Machine-learning estimates, not calculations

Q: What does estimated HSE06 give for Si hopping between interstitial positions in zinc-blende AlAs (No. 216) (q = 0)?
A: The migration barrier is 0.86 eV.

Q: What does ML-predicted r2SCAN give for La hopping between interstitial positions in zinc-blende GaP (No. 216) (q = +3)?
A: The migration barrier is 1.43 eV.

Q: What does ML-estimated r2SCAN give for As hopping between interstitial positions in θ-Al2O3 (No. 12) (q = 0)?
A: The migration barrier is 0.23 eV.

Q: What does ML-HSE06 give for Ag hopping between interstitial positions in polar orthorhombic HfO2 (No. 29) (q = -1)?
A: The migration barrier is 1.15 eV.

Task: estimate the ML-predicted r2SCAN result for Co hopping between interstitial positions in diamond-cubic Si (No. 227) (q = +2).
Answer: migration barrier 0.54 eV

Task: estimate the ML-r2SCAN result for Ar hopping between interstitial positions in wurtzite AlN (No. 186) (q = 0).
Answer: migration barrier 0.82 eV

Task: estimate the ML-estimated r2SCAN result for O-vacancy-assisted migration of O-site N in rhombohedral LiTaO3 (No. 161) (q = -1).
Answer: migration barrier 3.76 eV

Q: What does surrogate HSE06 give for Si-vacancy-assisted migration of Si-site Ru in 3C-SiC (No. 216) (q = +2)?
A: The migration barrier is 6.57 eV.

Task: estimate the ML-r2SCAN result for Au-vacancy-assisted migration of Au-site vanadium in fcc Au (No. 225).
Answer: migration barrier 0.69 eV

Task: estimate the ML-HSE06 result for Si migration by the interstitial mechanism in CdTe (F-43m) (zinc-blende, charge +1).
Answer: migration barrier 0.73 eV

Q: What does ML-predicted r2SCAN give for Ta-vacancy-assisted migration of Ta-site Sn in WC-type TaN (No. 187)?
A: The migration barrier is 3.6 eV.

Task: estimate the ML-estimated r2SCAN result for Ba hopping between interstitial positions in β-Si3N4 (No. 176) (q = +2).
Answer: migration barrier 0.2 eV